Surrogate-model predictions

formula  theory  W_sep [J/m2]
Pm-3m NbRh3 (100)/Pm-3m ErMg (111) interface  estimated r2SCAN+rVV10  3.99
I41md NbP(101) on I4/m Ti4O5(100)  estimated r2SCAN+rVV10  2.58